1. C dissolved in Mo at 550 K: ML-r²SCAN free energy of grain boundary segregation -2.27 eV
2. Au dissolved in Ni at 600 K: ML-r²SCAN free energy of grain boundary segregation -0.61 eV
3. Nb dissolved in W at 650 K: ML-r²SCAN free energy of grain boundary segregation -0.32 eV
4. Mg in Ag at 500 K: ML-r²SCAN free energy of grain boundary segregation -0.14 eV
5. Be dissolved in Co at 400 K: ML-r²SCAN free energy of grain boundary segregation -0.34 eV
6. N dissolved in Cu at 800 K: ML-r²SCAN free energy of grain boundary segregation -0.57 eV
7. N dissolved in Rh at 800 K: ML-r²SCAN free energy of grain boundary segregation -0.86 eV
8. Ru in Co at 650 K: ML-r²SCAN free energy of grain boundary segregation -0.23 eV